All results below come from a machine-learned surrogate that estimates what the named method would give; none is a calculation or measurement. Some random noise has been added.

For reference, the ML-r2SCAN interface segregation energy (lowest-energy interface site minus semiconductor bulk site) for the Be_Si substitutional defect at the Si(001) face beneath a layer of amorphous Ta0.7La0.3O2.2 (remark: an idealized interface; a learned potential made the glass) is -1.4 eV.
Here the film-substrate work of separation (including relaxation, with the impurity remaining on the surface where it is more stable) for Al-ended LiAlO2(101) (γ-LiAlO2 structure) covered first with H at 8.4 atoms per nm² and then with Fe(110) (remark: not checked against measurements) is given by ML-r2SCAN as 1.1 J/m2.
Evaluating the work of separation (relaxed, with the impurity staying on whichever surface gives the lower energy) for Zn(0001) bonded to C49-type TiSi2(001) with 4.2 atoms of H per square nanometre in between (remark: not checked against measurements) with ML-r2SCAN gives 1.0 J/m².
Result for an extra W atom between lattice sites adjacent to Sb occupying one Ge site in quartz-type GeO2, ML-HSE06 level, defect-pair binding energy (all species neutral, positive for attraction): 1.43 eV.
For a system consisting of the S2MgV complex in Si (Fd-3m), the ML-HSE06 overall cluster binding energy (all species neutral, positive when more stable than the fully separated parts) is 7.6 eV.
